Estimates, from a fitted model

# ML-estimated characteristic Debye temperature [K]; ML-estimated average volume per atom [Å³ per atom]
Mg0.1Zn0.9InCuSe3: 230 23.9
barium germanide (BaGe4): 250 24.0
Fe1.78Rh0.22 intermetallic: 410 12.38
Tb2Ni2In0.96Pt0.04 intermetallic: 250 20.3
calcium copper arsenide (CaCu2As2): 280 17.78
Mn1.63In0.03Fe0.02Sn intermetallic: 300 17.34
Zr1.6Ni2Sn1.4 intermetallic (P42/mnm, No. 136): 350 16.96
lithium copper arsenide (Li10CuAs4): 450 15.54